Machine-learning estimates, not calculations

We ran ML-predicted HSE06 hybrid DFT on a pair made of lithium at an interstitial site and an aluminum dopant on a gallium site (Li_i–Al_Ga) in gallium arsenide and found that its binding energy for neutral pair from neutral constituents (> 0 is attractive) is -0.06 eV.
We ran ML-r2SCAN meta-GGA on cobalt interstitial migration in silicon (triply positive) and found that its migration barrier is 1.01 eV.
When Be on C's site next to interstitial K in C [Fd-3m] is calculated with surrogate HSE06 hybrid DFT, the binding energy for Be_C^× + K_i^• ⇌ (Be_C-K_i)^• (> 0 is attractive) is 2.2 eV.
When a pair made of chromium at an interstitial site and a silicon vacancy (Cr_i–V_Si) in 3C-silicon carbide is calculated with surrogate HSE06 hybrid DFT, the binding energy for V_Si′ + Cr_i^• ⇌ (V_Si-Cr_i)^× (> 0 is attractive) is 3.96 eV.
We ran ML-HSE06 hybrid DFT on a pair made of a strontium dopant on a gallium site and a beryllium dopant on a gallium site (Sr_Ga–Be_Ga) in gallium nitride and found that its binding energy for Be_Ga′ + Sr_Ga′ ⇌ (Be_Ga-Sr_Ga)′′ (> 0 is attractive) is -0.12 eV.
When a pair made of a tin dopant on an aluminum site and a germanium dopant on an aluminum site (Sn_Al–Ge_Al) in alpha-alumina [R-3c, rhombohedral] is calculated with ML-predicted HSE06 hybrid DFT, the binding energy for neutral pair from neutral constituents (> 0 is attractive) is 1.45 eV.
We ran ML-estimated HSE06 hybrid DFT on a pair made of chromium at an interstitial site and a titanium vacancy (Cr_i–V_Ti) in rutile titanium dioxide and found that its binding energy for V_Ti′′′′ + Cr_i^••• ⇌ (V_Ti-Cr_i)′ (> 0 is attractive) is 2.08 eV.
When a pair made of potassium at an interstitial site and an oxygen vacancy (K_i–V_O) in alpha-quartz silica [P3_221, trigonal] is calculated with ML-predicted HSE06 hybrid DFT (remark: shallow levels aren't counted), the (+1/0) thermodynamic transition level above the valence band edge is 6.05 eV.
We ran ML-HSE06 hybrid DFT on a pair made of iron at an interstitial site and a gallium dopant on a scandium site (Fe_i–Ga_Sc) in bixbyite scandium oxide (remark: shallow levels aren't counted) and found that its (0/−1) thermodynamic transition level above the valence band edge is 5.14 eV.
We ran ML-HSE06 hybrid DFT on P migration by the vacancy mechanism in AlAs [F-43m] (zinc-blende, on As's site, paired with a vacancy of As, charge -1) and found that its migration barrier is 2.52 eV.
We ran estimated HSE06 hybrid DFT on germanium interstitial migration in gallium antimonide (doubly negative) and found that its migration barrier is 1.02 eV.
When a pair made of hydrogen at an interstitial site and an antimony dopant on a boron site (H_i–Sb_B) in c-boron nitride is calculated with surrogate HSE06 hybrid DFT (remark: shallow levels aren't counted), the (+3/+1) thermodynamic transition level above the valence band edge is 1.76 eV.
When a pair made of a nitrogen dopant on an arsenic site and a germanium dopant on an indium site (N_As–Ge_In) in CuAu-type InGaAs2 (an ordered alloy) is calculated with ML-HSE06 hybrid DFT, the binding energy for neutral pair from neutral constituents (> 0 is attractive) is -0.25 eV.
When lutetium interstitial migration in β-gallium oxide [C2/m, monoclinic] (triply positive) is calculated with estimated r2SCAN meta-GGA, the migration barrier is 1.33 eV.
We ran ML-predicted r2SCAN meta-GGA on diffusion of calcium-site silicon via calcium vacancies in fluorite-type calcium fluoride [Fm-3m, cubic] (doubly negative) and found that its migration barrier is 1.7 eV.
We ran surrogate HSE06 hybrid DFT on a pair made of a gallium dopant on a tin site and a silver dopant on a tin site (Ga_Sn–Ag_Sn) in cassiterite (tin dioxide) (remark: shallow levels aren't counted) and found that its (+1/0) thermodynamic transition level above the valence band edge is 0.3 eV.
When a pair made of a nickel dopant on a hafnium site and a calcium dopant on a hafnium site (Ni_Hf–Ca_Hf) in m-hafnium oxide is calculated with ML-predicted HSE06 hybrid DFT, the binding energy for Ca_Hf′′ + Ni_Hf′′ ⇌ (Ca_Hf-Ni_Hf)′′′′ (> 0 is attractive) is -0.56 eV.
We ran ML-estimated HSE06 hybrid DFT on diffusion of tellurium-site nitrogen via tellurium vacancies in cadmium telluride (singly negative) and found that its migration barrier is 2.14 eV.
When a pair made of iron at an interstitial site and a silicon dopant on an oxygen site (Fe_i–Si_O) in bixbyite indium oxide [Ia-3, cubic] is calculated with ML-HSE06 hybrid DFT (remark: shallow levels aren't counted), the (+1/0) thermodynamic transition level above the valence band edge is 2.26 eV.
When diffusion of cobalt-site nickel via cobalt vacancies in hcp cobalt [P6_3/mmc, hexagonal] is calculated with estimated r2SCAN meta-GGA, the migration barrier is 0.81 eV.
When a chlorine-vacancy complex (V_Ge–Cl_Ge) in germanium is calculated with estimated HSE06 hybrid DFT, the binding energy for Cl_Ge^•• + V_Ge′ ⇌ (Cl_Ge-V_Ge)^• (> 0 is attractive) is 3.04 eV.
We ran estimated HSE06 hybrid DFT on a pair made of a zinc dopant on a molybdenum site and a tungsten dopant on a molybdenum site (Zn_Mo–W_Mo) in 2H-molybdenum disulfide [P6_3/mmc, hexagonal] and found that its binding energy for E_F = E_v + E_g/2 (> 0 is attractive) is -0.08 eV.
When interstitial F next to interstitial vanadium (V, which isn't a vacancy) in Si2N2O [Cmc21] is calculated with ML-estimated HSE06 hybrid DFT (remark: shallow levels aren't counted), the (+2/+1) thermodynamic transition level above the valence band edge is 1.15 eV.
We ran estimated HSE06 hybrid DFT on Si migration by the interstitial mechanism in LaAlO3 [R-3c] (rhombohedral, charge -2) and found that its migration barrier is 1.43 eV.